At the ML-r2SCAN+rVV10 level, amorphous Sb29Ag4Se67 (remark: a learned potential made the glass) shows a density of 5.21 g/cm3.
According to ML-r²SCAN, Hf2Sc3MnC2N4 (Cmc2_1, #36) has an enthalpy of formation of -1.51 eV atom⁻¹.
At the ML-r2SCAN with HSE06's shift level, amorphous Si0.36B0.26Al0.24Ca0.14O0.644N0.644 (remark: a learned potential made the glass; this method failed a lab check) shows an estimated optical band gap (Tauc) of 4.97 eV.
At the ML-r²SCAN level, the PdIn–Si (110) interface shows a γ_int of 0.62 J/m².